Q: What does ML-r²SCAN+U give for bismuth aluminum rhodium oxide (Bi2AlRhO6) (space group P2_1/c)?
A: The predicted energy band gap is 1.66 eV.

Task: estimate the ML-r²SCAN on a learned potential's paths result for Ta hopping between interstitial positions in Li16 O48 Sb1 Ta15 (space group Cm) (ion charge: 2, path: the easiest).
Answer: activation barrier for hopping 2.34 eV

Q: What does ML-r2SCAN give for Hf4CuSi4 on top of silicon (111)?
A: The interface energy is 0.96 J m-2.

Q: What does ML-PBEsol+U give for bismuth thulium oxide (BiTmO3) (space group R3c)?
A: The total (electronic + ionic) dielectric constant is 26.3.